All values below are estimates from a machine-learned model of what the named method would give, not calculations or measurements. Some random noise has been added.

Within surrogate HSE06 hybrid DFT, the binding energy of the complex for neutral pair from neutral constituents (energy released on pairing) for a pair made of a vacant indium site and a calcium atom occupying an indium lattice site in bixbyite indium oxide comes to -0.1 eV.
Our surrogate HSE06 hybrid DFT estimate of the pairing energy (> 0 is attractive) for neutral pair from neutral constituents for a Cu$_{\mathrm{Ge}}$-Fe$_{\mathrm{i}}$ pair in zinc-blende SiGe (ordered alloy structure) is 1.66 eV.
The surrogate HSE06 hybrid DFT pairing energy (isolated neutral defects minus neutral pair, positive if bound) for one Ge atom in place of a host Mo atom as a nearest neighbour of Nb on the Mo sublattice in MoSe$_2$ monolayer is 0.6 eV.
For the relaxed separation energy per unit area for an interface holding Ti at a coverage of 1/4 ML between Rh(111) and Li$_2$O(111) (antifluorite type) (remark: this method failed a lab check: a work of adhesion's change between two substrates), the surrogate r²SCAN+rVV10 value is 2.05 J/m².
We report the surrogate r2SCAN meta-GGA interfacial segregation energy (energy at the preferred interface site, taking the semiconductor interior as zero) for an interface between Hf and Si(110) containing the Pt_i defect (remark: an idealized interface) as about -3.3 eV.
Estimated relaxed work of separation for a layer of TiN(001) on a substrate of PtSi(111) (MnP type) with 12.8 atoms/nm² of C sandwiched between them (remark: this method has passed no lab check, and failed one on pairs that react) (surrogate r²SCAN+rVV10): 1.13 J/m².
Q: What is the surrogate HSE06 hybrid DFT E_bind (neutral defects, energy released on pairing) for a sulfur–scandium defect pair (S_Ge–Sc_i) in zinc-blende SiGe (alloy in an ordered configuration)? A: 1.9 eV.
The table lists the surrogate HSE06 hybrid DFT complex binding energy (neutral pair from neutral constituents, energy released on pairing) for a Cl dopant on an O site paired with a Be dopant on a Ti site (Cl_O–Be_Ti) in rutile TiO₂ (No. 136) as about 4.12 eV.
